MnGaF<sub>5</sub>·2H<sub>2</sub>O in Imma, no. 74; ML-r²SCAN+U and HSE06; static dielectric constant ε<sub>0</sub> 6.46